Estimates, from a fitted model

For each compound: ML-estimated atomic volume Ω [Å³]; ML-estimated highest phonon frequency [meV]
Al2TeH2SO9: 10.79 266
NaLi2VF6 (Fm-3m): 11.22 79.7
LaB5ReO11 (P21/c): 11.51 186
MgCuTeI: 29.5 34.5
YCrN4: 10.44 134
DyCdGa (P-62m): 21.9 24.4
K5Ta2S4Cl9: 27.3 57.7
K0.04Ti0.96Fe1.33Sb: 16.29 39.4
YbNi3: 13.77 32.9
Si(HgS2)2: 22.8 68.3
magnesium hexafluorozirconate (MgZrF6): 15.60 80.9
Sr3YMnS6: 23.8 42.3
GdSi3Pt: 17.50 49.3
Tl2CoF4: 16.99 54.0
Tb(OB)2: 11.08 163
HfCd2Se4: 26.2 28.5
HoCr2Ge2: 17.26 33.9
MnH5C5Cl3O4: 13.62 378
Rb2ZnH4S2O10: 12.63 317
MnH6B6S2N4: 11.45 356
Sn(PbSe2)2: 28.2 20.5
PH6C6IO2: 12.76 427
H10W2C3Br4O5: 14.10 380
Li6PbO5 (I4mm): 9.68 76.5
Cu0.65Zn0.35SeO3: 13.44 106
BrInSe: 30.2 30.0
Rb2MoCl4O4: 23.4 114
RbTaCu2S4: 24.1 53.4
PrSeBr: 29.5 25.3
RbBeH5CClF4: 12.99 340
Sr0.4Ba2.6La1.06Re0.97O0.05: 43.2 23.4
CeAg3Rh: 19.09 25.3